Crystal & Space group & Theory & Refractive index n in the crystallographic c direction at λ = 589 nm \\
\hline
AgRbO & Cmcm, #63 & ML-r2SCAN+rVV10 shifted to the HSE06 gap & 2.03 \\
HgZnCo2F8 & Cmmm & ML-r2SCAN+U shifted to the HSE06 gap & 1.63 \\
GaSr4SN3 & C2/c, #15 & ML-r2SCAN shifted to the HSE06 gap & 2.47 \\
ScSnKCl6 & P-31c, #163 & ML-r2SCAN+rVV10 shifted to the HSE06 gap & 1.82 \\
Mg2Si3Se3O6F22 & Cmmm, #65 & ML-r2SCAN+rVV10 shifted to the HSE06 gap & 1.48 \\
CSiSe & Pca2_1, #29 & ML-r2SCAN shifted to the HSE06 gap & 2.91 \\
Zn2AlPN4 & Aem2 & ML-r2SCAN shifted to the HSE06 gap & 2.14 \\
Ta2BaNa2O7 & I4/mmm, #139 & ML-r2SCAN shifted to the HSE06 gap + spin-orbit coupling & 2.04 \\
C8H10Cl2O2Ru & P-1 & ML-r2SCAN+rVV10 shifted to the HSE06 gap & 1.86 \\
Li2NdTlS3 & Pnma, #62 & ML-r2SCAN shifted to the HSE06 gap & 2.58 \\
BiSr2Cs2As & P4mm, #99 & ML-r2SCAN+rVV10 shifted to the HSE06 gap & 3.22 \\
Cd15ScSmSe13S5 & I-4, #82 & ML-r2SCAN shifted to the HSE06 gap & 2.61 \\